Estimates for ideal, clean interfaces

Within ML-estimated r²SCAN+rVV10, the MgAg(110)/hexagonal GaN(112̄0) interface (remark: this method failed a lab check: work of separation) is found to have a work of separation of 1.93 J/m².